Estimates, from a fitted model

Each compound, then its ML-estimated energy gap [eV]
Ca0.2Sr1.8CdO2Br2: 3.60
Cs2Cd0.6Hg5.4S7: 1.72
P42/mnm Bi0.2Cr0.8O2: 0.68
I4W: 0.76
F3NO2Si: 4.49
Cmce Mn3N2O8: 3.25
Mg5Fe0.1Co0.9O6: 3.59
TlZnAgS3: 1.63
Li2.94Pt0.06Sb: 1.22
GaSe0.5Te0.5: 1.67
CuKSe4Tb2: 1.62
Ce2F6O10Pr2Se3: 3.46
Co3K6La4O12: 2.41
R3m Ag0.99Au0.01CrSe2: 0.50
NiO4PdS: 2.31
P-3m1 KNaS2Zn: 3.45
YbTaS4: 1.74
In0.25C0.75N: 3.93
Li0.5Cu1.5O: 2.07
N4O12Sn: 4.31
FeS5Zn4: 2.63
Pbcn InK5Te4: 2.32
PrBr0.2Cl0.8O: 4.79
TlZnSbS3: 2.02
Ni0.5Cr0.5WO4: 2.26
CsPb2Br4.2Cl0.8: 3.78
K2TiAg2Te4: 1.26
ClLaO2Sr: 5.19
Cd4NaSb3: 0.33
KO7SbW2: 3.16
I41/acd La10OS14: 2.78
Cs3P5Se9: 2.04